Neural-network predictions for materials that may not exist.

Crystal, Functional, Remark, n-type Schottky barrier [eV]
Er3Si5/ZnO(000-1) Schottky junction, ML-r2SCAN with HSE06 band edges, this method failed a lab check; 4f levels left out, -0.26
CoAs/Si(001) Schottky junction, ML-r2SCAN with HSE06 band edges, this method failed a lab check, 0.54
HfMo2/6H-SiC(0001) Schottky junction, ML-r2SCAN with HSE06 band edges, this method failed a lab check, 0.81
Nb4N5/diamond(110) Schottky junction, ML-r2SCAN with HSE06 band edges, this method failed a lab check, 4.21
CrB/diamond(001) Schottky junction, ML-r2SCAN with HSE06 band edges, this method failed a lab check, 4.27
Nb3Ga/SiGe(110) Schottky junction, ML-r2SCAN with HSE06 band edges, this method failed a lab check, 0.52
"BePd/Si(111) Schottky junction, with Au segregated at the interface", ML-r2SCAN with HSE06 band edges, this method failed a lab check, 0.62
PdPb2/AlGaN2(0001) Schottky junction, ML-r2SCAN with HSE06 band edges, this method failed a lab check, 1.51
HfGe/H-terminated diamond(001) Schottky junction, ML-r2SCAN with HSE06 band edges, this method failed a lab check, 4.77
Ni/Si(110) Schottky junction, ML-r2SCAN with HSE06 band edges, this method failed a lab check, 0.54
LaC2/GaN(10-10) Schottky junction, ML-r2SCAN with HSE06 band edges, this method failed a lab check, 0.92
"LaPt5/Si(001) Schottky junction, with Pt segregated at the interface", ML-r2SCAN with HSE06 band edges, this method failed a lab check, 0.67
Y3Au2/AlGaAs2(001) Schottky junction, ML-r2SCAN with HSE06 band edges, this method failed a lab check, 0.53
ZrTe3/InGaAs2(001) Schottky junction, ML-r2SCAN with HSE06 band edges, this method failed a lab check, -0.01
TiSi2/GaN(0001) Schottky junction, ML-r2SCAN with HSE06 band edges, this method failed a lab check, 0.55
TaPd3/ZnO(0001) Schottky junction, ML-r2SCAN with HSE06 band edges, this method failed a lab check, -0.55